{"formula": "Sr8Ca7Sn42 intermetallic", "sg": "P-1", "case": "(010) facet", "xc": "ML-r2SCAN+rVV10", "vacuum work function [eV]": 3.7}
{"formula": "FeNi2CuP", "sg": "P4/mmm", "xc": "ML-r2SCAN", "plasma energy [eV]": 2.9}
{"formula": "Co5In4TeO14", "sg": "P4/mnc", "xc": "ML-r2SCAN", "low-frequency dielectric constant": 14}
{"formula": "a-Te-Se-Ge (40 at.% Se and 4 at.% Ge, balance Te)", "xc": "ML-r2SCAN+rVV10", "remark": "a learned potential made the glass", "energy of formation from the elements [eV/atom]": 0.1}
{"formula": "lanthanum gallium oxide LaGaO2", "sg": "Pmm2", "xc": "ML-r2SCAN", "K0 [GPa]": 98}
{"formula": "La2Cu2Sn intermetallic", "sg": "Immm", "case": "(013) facet", "xc": "ML-r2SCAN", "surface energy σ [J m-2]": 0.9}
{"formula": "Hf25Ta3C15N13", "sg": "P-6m2", "xc": "ML-r2SCAN", "plasma energy [eV]": 3.5}
{"formula": "amorphous Ga79Zr8C7Fe6", "xc": "ML-r2SCAN", "remark": "a learned potential made the glass", "energy of formation from the elements [eV/atom]": 0.0}
{"formula": "magnesium zinc selenide MgZn3Se4", "sg": "P-43m", "case": "H at an interstitial site (H_i), defect formation energy minimized over growth conditions", "xc": "ML-r2SCAN with HSE06 band edges", "remark": "further charges may be stable", "formation energy ΔEf with the Fermi level at the center of the bandgap [eV]": 1.9}
{"formula": "a-Si0.8Sr0.2O1.31N0.33 on a 4H-SiC substrate", "xc": "ML-r2SCAN with hybrid band edges", "remark": "a learned potential made the glass; this method failed a lab check", "ΔEc (Si0.8Sr0.2O1.31N0.33 relative to 4H-SiC) [eV]": 2.2}
{"formula": "C2Cl4Br2", "sg": "C2/m", "xc": "ML-HSE06", "predicted band gap Eg [eV]": 4.8}
{"formula": "InBi–CdTe (001) interface", "xc": "ML-r2SCAN with HSE06 band edges", "remark": "this method failed a lab check", "φBn [eV]": 0.4}
{"formula": "In2Fe2CoSn12Bi", "sg": "C2/c", "xc": "ML-r2SCAN+rVV10", "predicted band gap Eg [eV]": 0.0}
{"formula": "Ho2Sn2O7", "sg": "Fd-3m", "xc": "ML-r2SCAN", "K0 [GPa]": 194}
{"formula": "RbNa2PSe4", "sg": "P-421c", "xc": "ML-r2SCAN+rVV10", "predicted band gap Eg [eV]": 1.7}
{"formula": "NiTe2 contact to ML MoTe2", "xc": "ML-r2SCAN+rVV10 with HSE06 band edges", "remark": "this method failed a lab check", "φBn [eV]": 0.7}
{"formula": "ScTiRh2SbTe", "sg": "P-4m2", "case": "H at an interstitial site (H_i)", "xc": "an ML model of the study of a defect (r2SCAN, against HSE06's band edges)", "remark": "further charges may be stable", "defect formation enthalpy at mid-gap EF under the growth conditions most favourable to the defect [eV]": 1.7}
{"formula": "Na (110) in contact with TeO2 (100) (paratellurite type)", "xc": "ML-r2SCAN+rVV10 with HSE06 band edges", "φBn [eV]": 1.3}
{"formula": "OsBr2Cl2", "sg": "Cmmm", "xc": "ML-r2SCAN+rVV10", "formation energy from the elements [eV/atom]": -0.5}
{"formula": "amorphous strontium aluminum silicon yttrium oxide (Al/(Sr+Al+Si+Y) = 0.35, Si/(Sr+Al+Si+Y) = 0.18, Y/(Sr+Al+Si+Y) = 0.08)", "xc": "ML-HSE06", "remark": "a learned potential made the glass", "predicted bandgap with tail states [eV]": 5.0}
{"formula": "CaFeHf(PS4)3", "sg": "R3c", "case": "(11-20) surface", "xc": "ML-r2SCAN+U", "surface energy σ [J m-2]": 0.2}
{"formula": "calcium monosilicide", "sg": "Cmcm", "case": "neutral Si-site vacancy (V_Si), at the Si-rich extreme", "xc": "ML-r2SCAN", "E_f [eV]": 1.9}
{"formula": "hafnium tantalum silicide Hf3Ta2Si3", "sg": "P63/mcm", "case": "(0001) facet", "xc": "ML-RPBE", "Ead of N using RPBE [eV]": -2.4}
{"formula": "Sr2Ca2BiAsO", "sg": "I4mm", "xc": "ML-r2SCAN and r2SCAN+rVV10", "optical dielectric constant": 7.6}
{"formula": "ZnSeO3·H2O", "sg": "P21/c", "xc": "ML-HSE06", "optical dielectric constant": 3.0}
{"formula": "TaSi on amorphous HfSiO4 with 4.5 O/nm² between them", "xc": "ML-r2SCAN", "remark": "a learned potential made the glass", "W_sep (unrelaxed) [J m-2]": 1.7}
{"formula": "HgC4N3H5Cl2", "sg": "P21/m", "xc": "ML-r2SCAN+rVV10", "predicted band gap Eg [eV]": 3.0}
{"formula": "CsTaSBr4", "sg": "I41/amd", "xc": "ML-r2SCAN+rVV10", "effective mass of electrons [mₑ]": 1.5}
{"formula": "NaCa8Ag7As8S24", "sg": "P212121", "xc": "ML-r2SCAN", "mean linear CTE at 300 K [×10⁻⁶ K⁻¹]": 15}
{"formula": "a-SiLaON (32.6 at.% Si, 10.3 at.% La, 10.3 at.% O and 46.9 at.% N)", "xc": "ML-r2SCAN with HSE06's shift", "remark": "a learned potential made the glass; this method failed a lab check", "predicted E_Tauc [eV]": 4.1}
{"formula": "(103) Na2CdGeS4 surface", "sg": "I-4", "case": "from the bulk band edges", "xc": "ML-r2SCAN+rVV10", "ionisation energy [eV]": 6.2}
{"formula": "Mg3Tl4GeF18", "sg": "Pmn21", "xc": "ML-r2SCAN", "directionally averaged lattice thermal conductivity κl at 300 K for a monoisotopic composition (Peierls–Boltzmann equation, r2SCAN) [W m-1 K-1]": 0.7}